Surrogate-model predictions for possibly hypothetical materials:

Crystal & Space group & Method & Debye temperature [K] \\
\hline
Zn₇Eu & Fm3̄m & ML-r²SCAN & 232 \\
Ti₂PdO₆ & P1̄ & ML-r2SCAN+rVV10 & 564 \\
YSmO₃ & Pnma & ML-r²SCAN & 440 \\
PbGaIO6 & P312 & ML-r²SCAN & 368 \\
Hf₁₀Si₃B₃ & P6̄2m & ML-r²SCAN & 394 \\
SrZrAl5Pt3 & Pc & ML-r²SCAN & 310 \\
ordered Al₀.₆₂₅Ga₀.₃₇₅Co & R3̄m & ML-r²SCAN & 583 \\
Ta₂NiZn₂O₈ & C2/c & ML-r2SCAN+U & 413 \\
GaHf₄Si & I422 & ML-r²SCAN & 348 \\
Sr4Cu3In & Pmm2 & ML-r²SCAN & 176 \\
Pd₆Sr₂SiP & R3̄m & ML-r²SCAN & 240 \\
Ba6Mg2Cd6Fe4O3 & P63/mmc & ML-r2SCAN+rVV10 & 218 \\
KC₃O₄As₃ & C2/m & ML-r²SCAN & 210 \\
AgCu₄Mg & F4̄3m & ML-r²SCAN & 336 \\
Ga₂CoCr & P4/mmm & ML-r²SCAN & 424 \\
BaPtAuZn & R3m & ML-r²SCAN & 179 \\
GaRu₃Mn₂ & Cmmm & ML-r²SCAN & 470 \\
InAlPt & F4̄3m & ML-r²SCAN & 239 \\
In₇Zn₇Ti₁₂ & P3̄ & ML-r²SCAN & 357 \\
Pd₇Ta₃₂Se₂S₂₁ & Amm2 & ML-r²SCAN & 270 \\
HgZnCa₂Te₄ & Pmn2₁ & ML-r2SCAN+rVV10 & 125 \\
AlB4 & Pnnm & ML-r²SCAN & 1036 \\
NiV₂Si & R3m & ML-r2SCAN+rVV10 & 519 \\
Ga₂Zn₇Ag₃ & R3̄m & ML-r²SCAN & 219 \\